# Approximate values from a learned model for real and hypothetical materials

CdInAlSe4 in I-4 by ML-r2SCAN+rVV10 (remark: without LO-TO splitting) => highest-frequency Γ mode without LO–TO splitting 364 cm^-1
Au3PSe4 in P-3m1 by ML-r2SCAN+D4 => predicted band gap 0.8 eV
Rb2PO3F in Pnma by ML-r2SCAN meta-GGA => ε_inf 2.2
TePd2SnAs in I4/mmm, no. 139 by ML-r2SCAN meta-GGA => bulk resistivity at room temperature 33 μΩ·cm
WSiP glass (atomic ratio W:Si:P = 51:7:42) by ML-r2SCAN meta-GGA (remark: a learned potential made the glass) => E_form 0.0 eV/atom
SnBiSe in Pnna, no. 52 by ML-HSE06+D3 => predicted band gap 0.9 eV
CsTlIn2S4 in C2/m, no. 12 by ML-r2SCAN meta-GGA => r2SCAN high-frequency relative permittivity 5.4
rhombohedral NaInS2 (10-14)/cubic LiCl (100) by ML-r2SCAN+rVV10 (remark: this method failed a lab check) => work of separation 0.4 J/m2